# Surrogate-model predictions for real and hypothetical materials (not simulated directly)

## SrO-terminated strontium titanate (001)/iridium(001) interface
ML-r2SCAN+rVV10 results
remark: this method failed a lab check
wetting angle: 130 °